ML estimates for known or invented materials (not simulated directly):

ML-r2SCAN with HSE06 band edges run on Hf3Ge2 on Si(001), with segregated La (remark: this method failed a lab check) finished: Ec − EF at the interface = 0.21 eV
ML-r2SCAN with HSE06 band edges run on CaSn3 on Ga2AsP(001) (remark: this method failed a lab check) finished: Ec − EF at the interface = 0.91 eV
ML-r2SCAN with HSE06 band edges run on ScIn3/Ge(110) (remark: this method failed a lab check) finished: Ec − EF at the interface = 0.45 eV
ML-r2SCAN with HSE06 band edges run on Ta3Sn on ZnO(10-10) (remark: this method failed a lab check) finished: Ec − EF at the interface = -0.14 eV
ML-r2SCAN with HSE06 band edges run on MgAg/H-terminated diamond(110) (remark: this method failed a lab check) finished: Ec − EF at the interface = 4.80 eV
ML-r2SCAN with HSE06 band edges run on RhBi on ZnO(000-1) (remark: this method failed a lab check) finished: Ec − EF at the interface = 0.88 eV
ML-r2SCAN with HSE06 band edges run on ZrPt3 on α-Ga2O3(11-20) (remark: this method failed a lab check) finished: Ec − EF at the interface = 0.95 eV
ML-r2SCAN with HSE06 band edges run on Ni3Ge/InAlAs2(110) (remark: this method failed a lab check) finished: Ec − EF at the interface = 0.47 eV
ML-r2SCAN with HSE06 band edges run on Yb/6H-SiC(0001) (remark: this method failed a lab check) finished: Ec − EF at the interface = 1.02 eV
ML-r2SCAN with HSE06 band edges run on PdGe/SiGe(100) (remark: this method failed a lab check) finished: Ec − EF at the interface = 0.79 eV
ML-r2SCAN with HSE06 band edges run on TaS2 on Si(110) (remark: this method failed a lab check) finished: Ec − EF at the interface = 0.15 eV
ML-r2SCAN with HSE06 band edges run on TiNi/CdS(0001) (remark: this method failed a lab check) finished: Ec − EF at the interface = -0.25 eV